Estimates from a network trained on simulations (not simulated directly)

Within ML-r2SCAN+rVV10, dilute-limit Ga incorporation in rhombohedral Bi (R-3m, rhombohedral) is found to have a ΔH_sol (elemental solute reference) of 0.59 eV.